Q: What does ML-DFT-r2SCAN give for Zr₀.₈₂Si₀.₁₈O₀.₈N₀.₈ glass (remark: a learned potential made the glass)?
A: The static dielectric constant is 25.

Q: What does ML-DFT-r2SCAN give for amorphous Al53Ti20Sr19Zr8 oxide (remark: a learned potential made the glass)?
A: The static dielectric constant is 12.

Task: estimate the ML-DFT-r2SCAN result for (ZrO₂)₀.₅₈₅(Y₂O₃)₀.₁₄(TiO₂)₀.₂₄₆(Bi₂O₃)₀.₀₂₉ glass (remark: a learned potential made the glass).
Answer: static dielectric constant 24

Task: estimate the ML-DFT-r2SCAN result for amorphous Si86N14 oxide (remark: a learned potential made the glass).
Answer: static dielectric constant 4.1

Task: estimate the ML-DFT-r2SCAN result for (TeO₂)₀.₄₅₇(In₂O₃)₀.₁₇₉(MgO)₀.₃₀₉(Ga₂O₃)₀.₀₅₆ glass (remark: a learned potential made the glass).
Answer: static dielectric constant 15

Q: What does ML-DFT-r2SCAN give for amorphous Ni54Bi46 oxide (remark: a learned potential made the glass)?
A: The static dielectric constant is 20.

Q: What does ML-DFT-r2SCAN give for (La₂O₃)₀.₃₃₃(TiO₂)₀.₄₄(SiO₂)₀.₂₂₇ glass (remark: a learned potential made the glass)?
A: The static dielectric constant is 21.

Q: What does ML-DFT-r2SCAN give for (In₂O₃)₀.₃₇(SiO₂)₀.₄₆₆(ZnO)₀.₁₆₄ glass (remark: a learned potential made the glass)?
A: The static dielectric constant is 11.

Q: What does ML-DFT-r2SCAN give for amorphous Zn50Hf32Ga18 oxide (remark: a learned potential made the glass)?
A: The static dielectric constant is 15.

Task: estimate the ML-DFT-r2SCAN result for Ga₆₈C₂₁N₁₁ glass (density 2.381 g/cm³) (remark: a learned potential made the glass).
Answer: static dielectric constant 17

Task: estimate the ML-DFT-r2SCAN result for Si₀.₄₅Al₀.₄Ta₀.₁₅O₁.₅₅₇N₀.₂₁₂ glass (remark: a learned potential made the glass).
Answer: static dielectric constant 7.4

Task: estimate the ML-DFT-r2SCAN result for (ZnO)₀.₄₉₁(SnO₂)₀.₃₆₆(Ga₂O₃)₀.₁₄₃ glass (remark: a learned potential made the glass).
Answer: static dielectric constant 14

Task: estimate the ML-DFT-r2SCAN result for amorphous Ge40Sb16Hf35O9 (remark: a learned potential made the glass).
Answer: static dielectric constant 22

Task: estimate the ML-DFT-r2SCAN result for Ag₅₃As₁₂Se₂₆S₉ glass (remark: a learned potential made the glass).
Answer: static dielectric constant 20

Task: estimate the ML-DFT-r2SCAN result for amorphous S79Zn15Ag6 oxide (remark: a learned potential made the glass).
Answer: static dielectric constant 6.5

Q: What does ML-DFT-r2SCAN give for Sb₁₃Te₂₇Se₂₉S₃₁ glass (remark: a learned potential made the glass)?
A: The static dielectric constant is 20.